Machine-learning estimates, not calculations

[ML-estimated hybrid DFT (HSE06)] Si2N2O in Cmc21, Ga on Si's site next to P on Si's site: association energy (Ga_Si′ + P_Si• -> (Ga_Si–P_Si)×, > 0 is attractive) = 1.02 eV
[ML-estimated hybrid DFT (HSE06)] α-quartz SiO2 in P3221, Hf on Si's site next to Sr on Si's site (remark: shallow levels aren't counted): charge-state transition level (-2/-1) referenced to the VBM = 3.61 eV
[estimated hybrid DFT (HSE06)] wurtzite aluminum nitride, pair made of Na substituting for Al and Mn substituting for Al (remark: shallow levels aren't counted): charge-state transition level (-3/-2) referenced to the VBM = 3.72 eV
[ML-estimated hybrid DFT (HSE06)] wurtzite BeO in P63mc, K on Be's site next to N on O's site: association energy (K_Be× + N_O× -> (K_Be–N_O)×, > 0 is attractive) = 2.5 eV